# Machine-learning estimates for possibly hypothetical materials (not simulated directly)

## Ti<sub>4</sub>Co<sub>5</sub>Ga (P4/mmm, #123)
ML-r2SCAN results
predicted band-gap energy: 0.0 eV

## amorphous Hf55Zr25La20 oxide
ML-r²SCAN+rVV10 results
remark: a learned potential made the glass
gravimetric density: 7.8 g/cm3

## orthorhombic Rb<sub>2</sub>Se<sub>3</sub>(010)/tetragonal Zr<sub>3</sub>GeO<sub>8</sub>(001) heterostructure, lattice match 2
ML-r²SCAN+rVV10 with HSE06 band edges results
band offset VBM(film) − VBM(substrate): 2.8 eV

## TiCu<sub>2</sub>Br<sub>3</sub> (010) (Cmcm, #63)
ML-r²SCAN+rVV10 results
ionization potential (IP): 4.7 eV

## amorphous zirconium yttrium magnesium hafnium oxide (Y/(Zr+Y+Mg+Hf) = 0.36, Mg/(Zr+Y+Mg+Hf) = 0.1, Hf/(Zr+Y+Mg+Hf) = 0.09)
ML-r²SCAN+rVV10 results
remark: a learned potential made the glass
gravimetric density: 5.6 g/cm3

## BiMgNi<sub>2</sub>O<sub>6</sub> (R3, #146)
ML-r²SCAN+U results
intraband plasma frequency: 1.5 eV

## BiSc3Se6 (P21/m), neutral Se vacancy, Se-rich
ML-r2SCAN results
formation enthalpy: 2.0 eV

## C<sub>12</sub>H<sub>12</sub>Dy<sub>2</sub>N<sub>2</sub>O<sub>16</sub> (P-1, #2)
ML-r²SCAN+rVV10 results
effective mass (holes): 9 m0